Ca8La8Zn7PdAu8 (No. 164) / ML-r²SCAN / reflectance (550 nm): 62 %
Am6TeAsIrSe3 (No. 10) / ML-r²SCAN+rVV10 / reflectance (550 nm): 29 %
CuZrCrMn (F-43m) / ML-r²SCAN / reflectance (550 nm): 47 %
La8Mg2Si (No. 44) / ML-r²SCAN / reflectance (550 nm): 66 %